Surrogate-model predictions

[ML-r2SCAN+rVV10] Rh(111)/WSi2(101) junction: separation work = 4.72 J/m²
[ML-r2SCAN+rVV10] ScSb(100)/hexagonal CdS(10-10) junction (remark: this method failed a lab check: work of separation): separation work = 0.66 J/m²
[ML-r2SCAN+rVV10] R-3m PdCoO2(01-12) on Fm-3m YH2(111): separation work = 2.75 J/m²
[ML-r2SCAN+rVV10] WC(10-10)/LaCu2(10-10) junction: separation work = 3.8 J/m²
[ML-r2SCAN+rVV10] RhSi(100)/TiN(100) junction: separation work = 1.75 J/m²
[ML-r2SCAN+rVV10] Fm-3m CoSi2(110) on Fm-3m Al(100): separation work = 2.74 J/m²
[ML-r2SCAN+rVV10] Pm-3m LaPd3(110) on P42/mmc PtS(101) (remark: this method failed a lab check: work of separation): separation work = 2.36 J/m²
[ML-r2SCAN+rVV10] Ba(110) on an Al2SiO5(001) (andalusite type) substrate (remark: this method failed a lab check: a work of adhesion's change between two substrates): ideal work of separation (W_sep) = 1.43 J/m²
[ML-r2SCAN+rVV10] NbAs(103)/Ba4As2O(001) junction (remark: this method failed a lab check: work of separation): separation work = 0.83 J/m²
[ML-r2SCAN+rVV10] PdCoO2(01-12)/Pd7Se2(001) junction: separation work = 1.54 J/m²
[ML-r2SCAN+rVV10] P6/mmm YSi2(10-11) on Cmcm ScGe(010): separation work = 1.69 J/m²
[ML-r2SCAN+rVV10] CuPd(110) on CoSi(110) (FeSi structure) (remark: this method has passed no lab check, and failed one on pairs that react): ideal work of separation (W_sep) = 3.57 J/m²